Estimated by a model fitted to DFT

When Pm-3m SrHg(100) on I-42d CuPN2(110) is calculated with ML-estimated r2SCAN+rVV10 (remark: this method failed a lab check: work of separation), the work of separation is 2.92 J/m².
We ran ML-estimated r2SCAN+rVV10 on I4/mmm TiGa₃(112) deposited on Cmc2₁ Zn₂PN₃(100) (remark: this method failed a lab check: work of separation) and found that its work of separation is 1.78 J/m².
We ran ML-estimated r2SCAN+rVV10 on R3̄ ZnSnF₆(011̄2) deposited on P2₁/m HfS₃(001) and found that its work of separation is 0.2 J/m².
We ran ML-estimated r2SCAN+rVV10 on P6̄m2 NbN(101̄2) deposited on I4̄ Zr₃Te(100) and found that its work of separation is 4.21 J/m².